| Crystal | Symmetry | Theory | Hole mass [m0] |
|---|---|---|---|
| LiBi3Se5 | C2/m | ML-r2SCAN+rVV10 | 0.6 |
| K3NaMo8O26 | Pc | ML-DFT (r2SCAN) | 7 |
| ScSb3Se6 | P21/m | ML-r2SCAN+rVV10 | 0.9 |
| Na3Co(NO3)F4 | Pnma | ML-r2SCAN+U | 21 |
| sodium hexafluoroniobate | R-3 | ML-DFT (r2SCAN) | 21 |
| K2InSeS3Cl | C2 | ML-r2SCAN+rVV10 | 3 |
| K2PbF4 | P21 | ML-DFT (r2SCAN) | 2.3 |
| SrGa2As2O | Pmn21 | ML-DFT (r2SCAN) | 0.5 |